Estimates from a network trained on simulations for possibly hypothetical materials:

ML-DFT-HSE06 gives Ti on Al's site in Al2O3 (R-3c) (remark: further charges may be stable) a transition level ε(+/0) measured from the VBM of 4.2 eV.

ML-DFT-r2SCAN predicts that rhombohedral Rb13Rh3 (No. 167) has a compression modulus of 8 GPa.

ML-RPBE predicts that the cubic Ca2W3O9 (1 1 0) surface (No. 197) has a DFT-RPBE adsorption energy E_ads of H of -0.3 eV.

ML-DFT-r2SCAN predicts that cubic CaAg2As2 (No. 216) has a formation energy per atom of -0.4 eV atom⁻¹.

ML-r2SCAN+rVV10 predicts that monoclinic Be2MnTe6 (No. 12) has a plasma frequency of 2.5 eV.

ML-HSE06 with spin–orbit coupling predicts that Zn0.875Cd0.125S0.375Se0.625/GaAs1−xSbx (x = 0.6875) grown on InP(001) (remark: this method failed a lab check) has a valence band offset E_v(first layer) − E_v(second layer) of -1.5 eV.

ML-r2SCAN+rVV10 gives the cubic BaS(100)/trigonal SrMg2N2(0001) interface (remark: this method failed a lab check) an interface separation energy of 0.5 J/m2.

ML-DFT-HSE06 predicts that monoclinic LiBiGe3Te5 (No. 8) has a predicted bandgap energy of 0.9 eV.

ML-DFT-r2SCAN predicts that Ru as a dilute alloying solute in nickel has an enthalpy of dissolution of the solute from its elemental form of 0.5 eV.

ML-DFT-HSE06 gives Zr_Y in hexagonal YZn3N3 (No. 194) (remark: further charges may be stable) a transition level ε(+/0) measured from the VBM of 1.8 eV.

ML-RPBE gives the tetragonal La3ON3 (2 1 1) surface (No. 82) a DFT-RPBE adsorption energy E_ads of H of -0.7 eV.

ML-r2SCAN+U and HSE06 gives Sr6Ti2Cr2O13 (P21) an ε(0) of 22.